Estimates for ideal, clean interfaces

At the ML-r²SCAN+rVV10 level, a KAuO2(010)/Rb2P3(111) stack shows a work of separation per unit area of 0.31 J/m².
According to ML-r²SCAN+rVV10, Pm-3m FeNi3(111) on Pm-3m Ni3Ge(111) has a work of separation per unit area of 4.58 J/m².
According to ML-r²SCAN+rVV10, a FePd(101)/Na2Se(110) stack (remark: this method failed a lab check: work of separation) has a work of separation per unit area of 1.03 J/m².
At the ML-r²SCAN+rVV10 level, Pm-3m Pd3Sn(110) on Fd-3m LaRu2(100) shows a work of separation per unit area of 3.58 J/m².